crystal, functional, remark, work of separation [J m⁻²]
bilayer SrBr2(H2O)2, ML-r2SCAN+rVV10, this method failed a lab check, 0.472
SnCPH3O3 bilayer, ML-r2SCAN+rVV10, this method failed a lab check, 0.205
bilayer V2NiTe4, ML-r2SCAN+rVV10, this method failed a lab check, 0.378
Th5As2Te4 bilayer, ML-r2SCAN+rVV10, this method failed a lab check, 0.333
ZnBi2S4 bilayer, ML-r2SCAN+rVV10, this method failed a lab check, 0.406
LaSiBr bilayer, ML-r2SCAN+rVV10, this method failed a lab check, 0.242
bilayer HfNbS4, ML-r2SCAN+rVV10, this method failed a lab check, 0.325
GdGaI bilayer, ML-r2SCAN+rVV10, this method failed a lab check, 0.246